Machine-learning estimates, not calculations

surrogate r2SCAN+rVV10 run on ditantalum silicide (112)/ruthenium aluminide (100) finished: work of separation = 6.21 J/m²
surrogate r2SCAN+rVV10 run on P6/mmm MgB2(10-10) on R-3m PtCoO2(01-12) finished: work of separation = 3.2 J/m²
surrogate r2SCAN+rVV10 run on ruthenium (0001)/silver hexafluoroantimonate (100) (remark: this method failed a lab check: work of separation) finished: work of separation = 1.2 J/m²
surrogate r2SCAN+rVV10 run on Zr₃Te (110)/Zr₅Si₃ (101̄0) finished: work of separation = 3.74 J/m²
surrogate r2SCAN+rVV10 run on P-3m1 Ta2C(10-10) on Fm-3m Au(110) finished: work of separation = 4.41 J/m²
surrogate r2SCAN+rVV10 run on Im-3m W(110) on F-43m AlAs(110) (remark: this method failed a lab check: work of separation) finished: work of separation = 2.85 J/m²
surrogate r2SCAN+rVV10 run on strontium nitride bromide (101̄4)/SrMg₂N₂ (0001) finished: work of separation = 0.59 J/m²
surrogate r2SCAN+rVV10 run on HoTl (111)/SrMg₂Sb₂ (0001) (remark: this method failed a lab check: work of separation) finished: work of separation = 1.28 J/m²
surrogate r2SCAN+rVV10 run on R-3m RbSmO2(0001) on P-3m1 La2O3(01-11) finished: work of separation = 0.2 J/m²
surrogate r2SCAN+rVV10 run on zinc oxide (101̄0)/BaAu₂O₄ (100) finished: work of separation = 1.68 J/m²
surrogate r2SCAN+rVV10 run on hafnium (0001)/platinum silicide (100) finished: work of separation = 4.19 J/m²
surrogate r2SCAN+rVV10 run on yttrium oxyorthogermanate (201̄)/beryllium fluoride (011̄1) finished: work of separation = 1.81 J/m²
surrogate r2SCAN+rVV10 run on chromium tetraboride (101)/FeNi (001) finished: work of separation = 4.49 J/m²
surrogate r2SCAN+rVV10 run on strontium (111) coating on hafnium disilicide (101) (C49 type) (remark: this method has passed no lab check, and failed one on pairs that react) finished: work of separation = 1.83 J/m²
surrogate r2SCAN+rVV10 run on YGa₂ (101̄1)/titanium aluminide (001) finished: work of separation = 3.21 J/m²
surrogate r2SCAN+rVV10 run on trinickel boride (010)/Ru₄Si₃ (010) finished: work of separation = 4.5 J/m²